These calculated values have been blurred a little, so none is exact

{"compound": "zircon-type HfSiO4", "system": "F on O's site next to N on O's site", "method": "approximate HSE06", "remark": "F_O–N_O(+5) may not be converged; the host may rearrange around F_O–N_O(+5)", "pair binding energy (F_O(+1) + N_O(+4) → F_O–N_O(+5)) [eV]": -1.67}